However they are worded, all statements below give machine-learned estimates of the named method's results, not calculations or measurements. Some random noise has been added.

Turning to one Sc atom in an interstitial position where Zr5Pb3 meets Si(001) (remark: an idealized interface), the ML-r2SCAN dopant segregation energy (best interface site relative to the semiconductor interior, negative if the interface is preferred) amounts to -1.6 eV.
For one Mg atom in place of a host Ge atom next to one As atom in place of a host Ge atom in Ge (Fd-3m), ML-HSE06 gives the binding energy (separated minus paired, all defects neutral) as 1.8 eV.
For interstitial Pt located at the Si(001)/amorphous Al2Mg2O5 boundary (remark: an idealized interface; a learned potential made the glass), the segregation energy (negative when the best interface site is more stable than a site inside the semiconductor) at the ML-r2SCAN level of theory is -1.3 eV.
In the case of the Sc(0001)/B-ended aluminium diboride-type ZrB2(0001) junction incorporating an amount of P equivalent to 1 ML (remark: not checked against measurements), the work of separation from ML-r2SCAN is 0.1 J/m2.
If ML-HSE06 is used for the nearest-neighbour pair of B at an interstitial site and the Sr_Ge substitutional defect in SiGe, the resulting pair binding energy (energy of the isolated neutral defects minus that of the neutral pair) is 3.65 eV.
The ML-r2SCAN result for the interfacial dopant segregation energy of the amorphous Hf0.6Mg0.4O1.6/Si(001) interface with a single Mg atom replacing Si (remark: an idealized interface; a learned potential made the glass) is -1.9 eV.
Property: relaxed film-substrate work of separation; system: RuAl(110)/ZrO2(111) (baddeleyite structure) with N at 0.25 monolayer coverage between film and substrate (remark: not checked against measurements); ML-r2SCAN value: 1.3 J/m2.
Method: ML-HSE06; property: pair binding energy (neutral charge states, negative if unbound); structure: Si at a site normally held by B adjacent to Ti at a site normally held by B in BAs; value: 1.08 eV.
For the relaxed adhesion energy (work per area to split the interface, minimized over which surface keeps the impurity) of a layer of Au(001) on a substrate of FeB-type TiSi(110) with 11.7 atoms/nm² of H sandwiched between them (remark: this method has passed no lab check, and failed one on pairs that react), ML-r2SCAN+rVV10 yields about 1.36 J/m2.
With the ML-r2SCAN functional, the relaxed separation work (lower of the values for leaving the impurity on the film or on the substrate) for the Cr(110)/matlockite-type LaOBr(001) stack with 8.7 atoms of C per square nanometre between the layers (remark: not checked against measurements) works out to 0.19 J/m².
Going by ML-HSE06, the pair binding strength (energy by which the neutral pair lies below its separate neutral constituents) for a single W interstitial in the first coordination shell of the Li interstitial in germanium should be 0.87 eV.
ML-HSE06 predicts the binding energy (cost of moving the two defects far apart, all species neutral) for the 1NN complex of a single Te atom replacing As with an interstitial Cu atom in zinc-blende AlAs to be 0.3 eV.
Modelling As substituting for Si at the interface that Si(001) forms with CuTe (remark: an idealized interface) with ML-r2SCAN, one finds that the interface segregation energy is -0.67 eV.
